Estimates, from a fitted model

ML-estimated refractive index:
RbBi₂Br₇ | 2.19
N₂H₈PbCl₆ | 1.78
Cs₂TeF₆ | 1.48
Mn₀.₉₇₈Fe₀.₀₀₈Sc₀.₀₀₈Mg₀.₀₀₆CO₃ | 1.78
Li6Mg2C4SO16 | 1.55
CsH₃SO₅ | 1.48
Mg2GeS4 | 2.21
BiLuO₃ | 2.34
NaLa(SiO3)2 | 1.68
K2Co2S3O12 [P213] | 1.60
Ag₂Ca(CO₃)₂ [R-3m] | 1.81
PrSeF | 2.52
Na4Mn3I2Br8 | 1.79
Mg₂MoS₄ | 2.67
Sr₂CoTaO₆ | 2.21
AlAgCH₂O₅ | 1.69